crystal  functional  remark  unrelaxed work of separation [J/m2]
Zn3Sn/amorphous SiO2 interface  ML-DFT (r2SCAN)  a learned potential made the glass  0.10
crystalline RuC/amorphous Al2O3 interface, with 2 O/nm² at the interface  ML-DFT (r2SCAN)  a learned potential made the glass  2.04